{"compound": "1:2 ordered perovskite Ba3MgTa2O9", "method": "ML-r²SCAN", "∂E_g/∂p [meV/GPa]": 5}
{"compound": "monoclinic Ge2SeS", "space_group": "P21/m, no. 11", "method": "ML-r²SCAN", "∂E_g/∂p [meV/GPa]": -47}
{"compound": "tetragonal CuCd2AlSe4", "space_group": "I-42m, no. 121", "method": "ML-r²SCAN", "∂E_g/∂p [meV/GPa]": 61}
{"compound": "triclinic Mg6Si3O11(ONa)2", "space_group": "P-1, no. 2", "method": "ML-r²SCAN", "∂E_g/∂p [meV/GPa]": 63}
{"compound": "monoclinic Sc4Ga3WN9", "space_group": "Cm, no. 8", "method": "ML-r²SCAN", "∂E_g/∂p [meV/GPa]": 3}
{"compound": "triclinic Si13Sn4TeO31", "space_group": "P-1, no. 2", "method": "ML-r²SCAN", "∂E_g/∂p [meV/GPa]": -28}
{"compound": "triclinic SrLi2Tl2FeF12", "space_group": "P-1, no. 2", "method": "ML-r²SCAN", "∂E_g/∂p [meV/GPa]": 0}